ML-r2SCAN+rVV10 with HSE06 band edges predicts that a film of NiAl(110) on scheelite-type PbWO4(101) has an electron barrier of 1.74 eV.
ML-DFT-r2SCAN gives a neutral N-site vacancy in orthorhombic Sr7Pb3N2 (space group Pmna, No. 53) (in the nitrogen-rich limit) a defect formation energy of 1.35 eV.
ML-HSE06 with spin–orbit coupling predicts that In0.3125Al0.3125Ga0.375As0.4375Sb0.5625/InGaSb (6.25% In) on a (001) InAs0.6875P0.3125 substrate (remark: this method failed a lab check) has an electron barrier from the first layer into the second of 0.15 eV.
ML-DFT-r2SCAN gives hexagonal Nb2Mn9Ni3P7 (12-31) (space group P-6, No. 174) an adsorption energy of S by r2SCAN of -2.53 eV.
ML-r2SCAN and r2SCAN+rVV10 gives orthorhombic Na7SrBe7Sb7As2 (space group Pna21, No. 33) an electronic permittivity of 8.9.
ML-r2SCAN+rVV10 with HSE06 band edges gives a film of CuZn(110) on fluorite-type CeO2(110) an electron barrier of 0.89 eV.
ML-DFT-HSE06 predicts that CaLaMnNbO6 (space group Pc) has an electronic permittivity of 4.45.
ML-r2SCAN+rVV10 predicts that a neutral Na-site vacancy in rhombohedral NaTlB2Cl8 (space group R-3, No. 148) (in the sodium-rich limit) has a defect formation energy of 5.65 eV.
an ML model of the study of a defect (r2SCAN, against HSE06's band edges) gives the H interstitial in triclinic Bi7Nb3O18 (space group P1, No. 1) (remark: further charges may be stable) a defect's formation energy in mid-gap, under the growth that favours it of 0.13 eV.
ML-DFT-r2SCAN gives a single In ↔ Cr site swap in cubic CrIn10 (space group Fd-3m, No. 227) (charge: 0) an energy to exchange two nearby atoms of 1.23 eV.
ML-r2SCAN+rVV10 predicts that amorphous In-Si-Sn-O (cation ratio In:Si:Sn = 69:23:8) (remark: a learned potential made the glass) has a formation energy of -2.08 eV/atom.
ML-DFT-r2SCAN predicts that cubic Ba9Mg23CuAu (space group Fm-3m, No. 225) has a phonon-limited resistivity at 300 K of 102 μΩ cm.
ML-r2SCAN+rVV10 predicts that amorphous Hf69Si22Al9 oxynitride with 50% N (remark: a learned potential made the glass) has a density of 8.16 g/cm³.
ML-HSE06 with spin–orbit coupling predicts that InGaAs (68.75% In)/InAlP (37.5% In) on a (001) GaAs substrate (remark: this method failed a lab check) has a hole barrier from the first layer into the second of 1.02 eV.
ML-r2SCAN+rVV10 with HSE06 band edges predicts that fcc Rh(111) on top of hexagonal perovskite Ba5Ta4O15(0001) (remark: this method failed a lab check) has an electron barrier of 0.92 eV.
ML-DFT-r2SCAN predicts that SiO2/HfO2 (amorphous, oxide dipole layer with La/Bi = 75/25) (remark: a learned potential made the glass; this method failed a lab check; the HfO2 is largely crystalline) has a threshold shift of -0.710 V.
ML-r2SCAN, quasi-harmonic to first order gives tetragonal Y4Mg4Ga11Si6Pd5 (space group I-4m2, No. 119) a mean linear thermal expansion at 300 K by r2SCAN of 13.3 10⁻⁶/K.
ML-DFT-r2SCAN predicts that a single Ag ↔ Ge site swap in tetragonal Ge2Ag (space group I4/mmm, No. 139) (charge: 0) has an energy to exchange two nearby atoms of 0.39 eV.
ML-r2SCAN+rVV10 predicts that monoclinic C6H5ON2Cl (space group P21/c, No. 14) has a mean electron mass of 5.2 m_e.
ML-r2SCAN with HSE06 band edges predicts that antisite Ag on the Al sublattice in cubic AgAl5Te8 (space group F-43m, No. 216) (defect formation energy minimized over growth conditions) (remark: further charges may be stable) has a formation energy with Fermi level in mid gap of 0.18 eV.
ML-DFT-HSE06 gives cubic In3GaO6 (space group Ia-3, No. 206) a predicted band gap of 2.74 eV.
ML-DFT-HSE06 predicts that MgRhIrZn (space group Pm) has a predicted band gap of 0.00 eV.
ML-HSE06+D3 predicts that hexagonal BP (space group P63mc, No. 186) has a static permittivity of 8.3.
ML-DFT-r2SCAN gives orthorhombic ScMn12Nb2V3 (space group Imm2, No. 44) a plasma frequency of 1.50 eV.
ML-r2SCAN+rVV10 gives amorphous (Ba0.74Zn0.26)O (remark: a learned potential made the glass) a formation energy of -2.52 eV/atom.
ML-r2SCAN+U+rVV10 gives monoclinic Gd6VO5F12 (space group Pm, No. 6) an energy of formation of -3.92 eV/atom.
ML-DFT-r2SCAN predicts that orthorhombic Li8MnNi3O8 (space group Pbca, No. 61) has an energy of formation of -1.76 eV/atom.
ML-r2SCAN+rVV10 gives hexagonal Zr2As9S6 (space group P-62m, No. 189) an energy of formation of -0.55 eV/atom.
ML-DFT-r2SCAN gives rhombohedral AlCr3VSe8 (space group R3m, No. 160) a shear modulus of 31.5 GPa.
ML-r2SCAN+rVV10 with HSE06 band edges predicts that an orthorhombic GdAlO3(001)/cubic PbTe(110) heterostructure (remark: 4f levels left out) has a valence offset (film less substrate) of -2.91 eV.
ML-r2SCAN+rVV10 with HSE06 band edges gives cubic Ir(100) on top of tetragonal AlGaAs2(001) [zincblende (100)] (remark: this method failed a lab check) an electron barrier of 1.05 eV.
ML-DD-RSH-CAM predicts that an O-site vacancy in cubic Zn2Pt3O8 (space group P4332, No. 212) (remark: further charges may be stable) has a transition level above valence band (+1/0) of 1.23 eV.